Estimates, from a fitted model

# ML-estimated thermal conductivity λ [W/(m K)]; ML-estimated compression modulus [GPa]; ML-estimated volume per atom [Å³/atom]; ML-estimated enthalpy of formation [eV/atom]
EuYbO3: 4.25 149 14.0 -3.59
Ca1.004Mg0.1964Mn0.003Fe0.011Cu0.7856C2O6: 3.90 87 10.9 -2.00
La0.5Y0.5Co5.87: 15.1 122 14.0 -0.11
Ca2Mo3O8: 6.4 135 12.4 -2.50
Cs2S0.4Te0.6: 0.64 12.1 47 -1.25
Al4H16N2O11: 2.52 38.3 8.3 -1.61
CeCu1.11As1.84Sb0.16: 2.10 86 20 -0.91
Gd0.38Er0.62VO4: 6.4 130 13.4 -3.16
Cu3NbS3.3Se0.7: 2.88 44.7 21 -0.69
Si3P4: 12.0 69 19.0 -0.23
As0.9In0.1Se3Tl3: 0.300 19.4 29 -0.33
Li3Gd3Si2Se10: 1.02 43.6 24 -1.47
Cs0.08Pb0.92W2O3: 3.42 119 14.4 -1.42
K3Rb7SbRh3F24: 0.84 31.7 17.2 -2.63
BiMnNi2P2Sc2: 6.8 109 16.0 -0.88
As2Pt15 [R-3]: 13.0 255 15.2 -0.07
SrCS3: 1.01 33.3 22 -1.07
ScClO: 8.3 42.5 17.9 -3.34
Nb4PTe4: 1.38 70 24 -0.69
BeAl1.96Cr0.04O4: 25.2 239 8.2 -3.40
BeGa1.96Mo0.04O4: 11.2 205 9.5 -2.50
As0.68Sb0.32 [R-3m]: 8.5 46.4 24 -0.05
Sm3Fe5O12: 4.81 157 12.2 -2.56
Li4Ce2S5: 1.81 53 20 -1.93
As2Ho6Mn: 1.69 69 25 -0.78
CsCrBrCl3: 0.73 13.4 29 -1.66
Ti0.7Hf0.3C0.82: 32.5 215 11.8 -0.99
Rb2PdTe2: 1.08 24.0 35 -0.89
Be2Sn3F16: 3.65 19.1 13.2 -2.90
Sm2SiO5: 2.75 113 13.7 -3.68
GaGe2HO6: 5.4 79 11.1 -1.89
Sr2CaZnTe4Se3: 0.76 40.0 29 -1.30